Surrogate-model predictions

Compound	Theory	Remark	Ideal work of separation [J m⁻²]
Ca$_2$AsI (0001) covered by V$_6$C$_5$ (0001)	ML-estimated r2SCAN+rVV10	this method failed a lab check: work of separation	0.69
NdRhO$_3$ (001) covered by CuAl$_2$ (101)	ML-estimated r2SCAN+rVV10	this method failed a lab check: work of separation	3.29
NbAu$_2$ (10-11) covered by Zn (0001)	ML-estimated r2SCAN+rVV10	-	2.45
Al$_4$C$_3$ (0001) covered by AgGaTe$_2$ (110)	ML-estimated r2SCAN+rVV10	-	0.34
CrB$_4$ (001) covered by Ni (100)	ML-estimated r2SCAN+rVV10	-	4.84
CdTe (111)B covered by Re (0001)	ML-estimated r2SCAN+rVV10	this method failed a lab check: work of separation	1.77
Sr$_2$ZnN$_2$ (110) covered by In (001)	ML-estimated r2SCAN+rVV10	this method failed a lab check: work of separation	1.1
NiSi$_3$P$_4$ (102) covered by Ra (110)	ML-estimated r2SCAN+rVV10	this method failed a lab check: work of separation	1.48
Ge$_3$N$_4$ (10-10) covered by PtCoO$_2$ (01-12)	ML-estimated r2SCAN+rVV10	this method failed a lab check: work of separation	1.34
V$_3$Si (100) covered by ScAl$_3$ (100)	ML-estimated r2SCAN+rVV10	-	3.72
R32 Ni3Se2(01-12) on I-42d ZnSnAs2(101)	ML-estimated r2SCAN+rVV10	this method failed a lab check: work of separation	0.71
SiC$_2$N$_4$ (100) covered by Ge (100)	ML-estimated r2SCAN+rVV10	-	1.57
CuGaS$_2$ (110) covered by GeSb$_2$Te$_4$ (0001)	ML-estimated r2SCAN+rVV10	-	0.29
CaHCl (001) covered by ZrGe$_2$ (010)	ML-estimated r2SCAN+rVV10	this method failed a lab check: work of separation	0.74
TiIr$_3$ (100) covered by HfH$_2$ (101)	ML-estimated r2SCAN+rVV10	-	4.48
Ar (110) covered by BaAg$_2$ (112)	ML-estimated r2SCAN+rVV10	this method failed a lab check: work of separation	0.13
YPt$_3$ (100) covered by IrGe (001)	ML-estimated r2SCAN+rVV10	-	3.4
TiO$_2$ (101) [P4$_2$/mnm] covered by La$_2$Si$_2$O$_7$ (001)	ML-estimated r2SCAN+rVV10	-	1.75
Pb (111) deposited on Mo-terminated CuAl2-type Mo$_2$B (001)	ML-estimated r2SCAN+rVV10	this method has passed no lab check, and failed one on pairs that react	2.53
P6/mmm SrAg5(0001) on Fm-3m Rb2Se(111)	ML-estimated r2SCAN+rVV10	this method failed a lab check: work of separation	0.5
bcc W (110) covered by PrPt$_2$ (110)	ML-estimated r2SCAN+rVV10	-	4.08
Fm-3m Cs2PbCl6(111) on Fm-3m LiI(111)	ML-estimated r2SCAN+rVV10	-	0.36
HoAs (100) covered by Ag (110)	ML-estimated r2SCAN+rVV10	-	1.39
Ca$_3$PN (110) covered by NdTe (100)	ML-estimated r2SCAN+rVV10	this method failed a lab check: work of separation	0.86
Fm-3m Ni(100) on R-3m NaErS2(10-14)	ML-estimated r2SCAN+rVV10	this method failed a lab check: work of separation	1.72
TaIr$_3$ (100) covered by Ta$_2$C (0001)	ML-estimated r2SCAN+rVV10	-	6.96
Ti (10-10) covered by Hf$_2$S (10-10)	ML-estimated r2SCAN+rVV10	-	3.37
YB$_2$ (10-11) covered by MgCu$_2$ (111)	ML-estimated r2SCAN+rVV10	-	2.88
HoAs (100) covered by PtGe$_2$ (110)	ML-estimated r2SCAN+rVV10	-	1.26
AgAlS$_2$ (110) covered by KBrO$_3$ (11-20)	ML-estimated r2SCAN+rVV10	-	0.71
CsICl$_2$ (11-20) covered by TiB (001)	ML-estimated r2SCAN+rVV10	this method failed a lab check: work of separation	2.03
ZnTiO$_3$ (0001) covered by Sb$_2$Te$_3$ (0001)	ML-estimated r2SCAN+rVV10	-	0.43